Calculated results with some random noise added

At the approximate HSE06 level, the Cl–Ge complex (Cl_O–Ge_Zr) in monoclinic ZrO2 (space group P21/c, #14) shows a transition level (-/+) above Ev of 3.43 eV.
According to approximate HSE06, the Bi–Cl complex (Bi_Si–Cl_i) in diamond cubic Si (remark: Bi_Si–Cl_i(+2) is lower with its parts further apart) has a transition level (0/2+) above Ev of 0.35 eV.
According to approximate HSE06, the B–K complex (B_Si–K_i) in alpha-quartz SiO2 (space group P3221, #154) has a donor level (0/+) above Ev of 1.81 eV.
According to approximate HSE06, In on Hf's site next to interstitial F in monoclinic HfO2 (space group P21/c) (remark: In_Hf–F_i(0) can rearrange into a lower defect; the host may rearrange around In_Hf–F_i(0); In_Hf–F_i can rearrange into a lower defect; the host may rearrange around F_i(0); F_i can rearrange into a lower defect) has a pairing energy for (In_Hf–F_i)^{0} from In_Hf^{0} + F_i^{0} (energy released on pairing) of 1.72 eV.
According to approximate HSE06, the C–Ca complex (C_Al–Ca_Al) in alpha-Al2O3 has a pairing energy for (C_Al–Ca_Al)^{2-} from C_Al^{-} + Ca_Al^{-} (energy released on pairing) of 0.46 eV.
According to approximate HSE06, the Si–Si complex (Si_Ga–Si_Ga) in wurtzite GaN has a pairing energy for Fermi energy at the valence band edge (energy released on pairing) of -0.44 eV.
At the approximate HSE06 level, the Ga–Ti complex (Ga_Mg–Ti_Mg) in MgO (space group Fm-3m, #225) shows a pairing energy for (Ga_Mg–Ti_Mg)^{2+} from Ga_Mg^{+} + Ti_Mg^{+} (energy released on pairing) of 0.23 eV.
According to approximate HSE06, the Si–Li complex (Si_As–Li_i) in cubic GaAs has a pairing energy for (Si_As–Li_i)^{0} from Si_As^{-} + Li_i^{+} (energy released on pairing) of 0.46 eV.
According to approximate HSE06, B on Si's site next to a vacancy of Si in 4H-SiC (space group P63mc) (remark: B_Si–v_Si can rearrange into a lower defect; v_Si can rearrange into a lower defect) has a pairing energy for (B_Si–Va_Si)^{-} from B_Si^{-} + Va_Si^{0} (energy released on pairing) of 0.1 eV.
According to approximate HSE06, the Ti–H complex (Ti_Hf–H_i) in ordered Hf0.5Zr0.5O2 (space group Pc, #7) (an ordered alloy) has a double donor level (+/2+) below Ec of 5.17 eV.
According to approximate r²SCAN, Ag migration by the interstitial mechanism in Ga2O3 (space group C2/m) (β-phase, charge +1) has a migration barrier Em in the [0 1 0] direction of 0.14 eV.
According to approximate HSE06, Ge on Al's site next to Li on Al's site in wurtzite AlN (space group P63mc) has a pairing energy for (Ge_Al–Li_Al)^{0} from Ge_Al^{+} + Li_Al^{-} (energy released on pairing) of 0.57 eV.